At the ML-DD-r2SCANH with spin-orbit coupling level, ZnC5SbO3NCs6Cl2 (space group No. 14) shows a predicted E_gap of 5.29 eV. At the ML-r2SCAN+rVV10 level, CsNpCl14 (space group P1) shows a formation energy per atom of -1.10 eV atom⁻¹. At the ML-DD-r2SCANH with spin-orbit coupling level, Zr3Ge3TeSeI6Br8 (space group No. 156) shows a predicted E_gap of 2.44 eV. At the ML-r2SCAN+rVV10 level, PdMgSrBa (space group No. 115) shows a bulk modulus B_0 of 21.1 GPa. According to ML-r2SCAN+rVV10 with HSE06 band edges, Fm-3m Co2MnSi(211) on P63mc BeO(0001)A (remark: this method failed a lab check) has an n-type Schottky barrier height of 4.82 eV. At the ML-HSE06 level, Al2BiLaO6 (space group No. 146) shows a formation energy per atom of -2.75 eV atom⁻¹. According to ML-HSE06, Ba4Sn2W14O49 (space group R32) has a predicted E_gap of 2.46 eV. At the ML-r²SCAN level, Cs2AlF5 (space group P4/mmm) (remark: without LO-TO splitting) shows a highest phonon wavenumber at q = 0 (without LO–TO splitting) of 644 cm^-1. At the ML-r2SCANh level, Pb4AuCs3 (space group No. 59) shows a predicted E_gap of 1.13 eV. At the ML-r²SCAN level, an amorphous SiO2/HfO2 gate stack with 50% Lu–50% Mg oxide dipole layer (remark: a learned potential made the glass; this method failed a lab check; the HfO2 is largely crystalline) shows a threshold voltage shift of -0.292 V. At the ML-HSE06 level, CsZr4O3N2H4I (space group P-1) shows an electronic part of the relative permittivity (ε_el) of 4.31. According to ML-r²SCAN, Na7Ca2Re3Mo3Pt (space group I4mm) has a rigidity modulus of 16.9 GPa. At the ML-r2SCAN+rVV10 level, amorphous 67.5SiO2-16.9B2O3-12BaO-3.6Na2O (mol%) (remark: a learned potential made the glass) shows a tensile modulus of 46.2 GPa. At the ML-r2SCAN and r2SCAN+rVV10 level, Ba2Mn3Te3S2 (space group P21) shows an electronic part of the relative permittivity (ε_el) of 6.41. According to ML-r²SCAN, a largely disordered TaZn/a-HfSiO4 stack (remark: a learned potential made the glass) has a W_sep (unrelaxed) of 2.03 J m-2. At the ML-r²SCAN level, the (121) surface of MnAl4 (space group I4/m) shows an adsorption energy E_ads of H at the r2SCAN level of -0.08 eV. At the ML-HSE06 level, CrMoF6 (space group R-3) shows an electronic part of the relative permittivity (ε_el) of 2.68. According to ML-r2SCAN+rVV10, SrSHBr (space group No. 186) has a rigidity modulus of 7.8 GPa. At the ML-r²SCAN level, Zr2TiBiN5 (space group C2221) (temperature: 300) shows a directionally averaged lattice thermal conductivity κ_l at room temperature for a monoisotopic composition (Peierls–Boltzmann equation, r2SCAN) of 4.1 W m-1 K-1. At the ML-HSE06 level, a Be(K) center in BeK2S2 (space group No. 72) (remark: further charges may be stable) shows a (0/1−) level relative to the valence band maximum of 3.59 eV. At the ML-r2SCAN+U level, MnBi3O6 (space group No. 36) shows a m_h of 3.7 m_0. At the ML-r²SCAN level, Rh2AgGe4 (space group Pm) shows a predicted E_gap of 0.00 eV. According to ML-r²SCAN, Mg3SbN (space group P4/mbm) has a static dielectric constant κ of 27.7. According to ML-HSE06, a Zr(Ho) center in holmium orthotantalate (space group No. 15) (remark: further charges may be stable; 4f levels left out) has a (0/1−) level relative to the valence band maximum of 5.44 eV. At the ML-r2SCAN+D3 level, amorphous As12Si11Se77 (remark: a learned potential made the glass) shows an energy of formation of -0.10 eV atom⁻¹. According to ML-r²SCAN, a V(Pd)⁰ center in GaPd2Ca2 (space group No. 15) (μ_Pd at the Pd-rich limit) has a ΔE_f of 1.99 eV. At the ML-r2SCAN+rVV10 level, Mn2GePtBr4Cl4 (space group No. 8) shows a formation energy per atom of -1.03 eV atom⁻¹. At the ML-r²SCAN level, SnAgCaSbO6 (space group No. 148) shows an electronic part of the relative permittivity (ε_el) of 3.77. At the ML-r²SCAN level, amorphous Ga43As42Te15 (remark: a learned potential made the glass) shows a static relative permittivity of 17.3. At the ML-r²SCAN level, V3TaSnO12 (space group No. 161) shows a formation energy per atom of -2.51 eV atom⁻¹. At the ML-r²SCAN level, barium metatantalate (space group No. 148) (remark: without LO-TO splitting) shows a highest phonon wavenumber at q = 0 (without LO–TO splitting) of 829 cm^-1. At the ML-r²SCAN level, Tl2Ir3Te6 (space group P-4) shows a rigidity modulus of 22.3 GPa.